# Properties predicted by machine learning (not first-principles results)

| Compound | Space group | Functional | Least unscreened plasma energy over polarisations [eV] |
|---|---|---|---|
| Ta-Ti compound Ta6Ti7 | #166 | ML-DFT (r2SCAN) | 2.07 |
| Mg-Ta-Nb compound MgTaNb2 | #67 | ML-DFT (r2SCAN) | 3.82 |
| strontium copper tin phosphide SrCu4SnP2 | #123 | ML-DFT (r2SCAN) | 3.77 |
| Y2FGa7 | #115 | ML-DFT (r2SCAN) | 2.44 |
| tantalum tungsten rhenium arsenide TaW2ReAs | #129 | ML-DFT (r2SCAN) | 2.59 |
| In2NiPd3Ga2 | P3m1 | ML-DFT (r2SCAN) | 5.31 |
| lanthanum rhodium gold silicide La3Rh2Au2Si4 | #71 | ML-DFT (r2SCAN) | 2.93 |
| manganese silicide MnSi2 | #12 | ML-DFT (r2SCAN) | 1.31 |
| gold copper germanide Au4Cu3Ge | #139 | ML-DFT (r2SCAN) | 6.21 |
| Pd-In compound PdIn4 | #87 | ML-DFT (r2SCAN) | 6.94 |
| Zr-Pd-In compound ZrPd4In3 | #166 | ML-DFT (r2SCAN) | 4.14 |
| ordered Mg0.75Zn0.25Ni3 | #113 | ML-DFT (r2SCAN) | 4.10 |
| Sr-Ni-Cu-Zn compound SrNiCuZn | #160 | ML-DFT (r2SCAN) | 2.98 |
| silver bismuth fluoride Ag4BiF10 | #87 | ML-DFT (r2SCAN) | 0.45 |
| Pt-Au-In compound PtAu3In2 | #12 | ML-DFT (r2SCAN) | 4.95 |
| Mg5Au2Pt | I4/mmm | ML-DFT (r2SCAN) | 6.73 |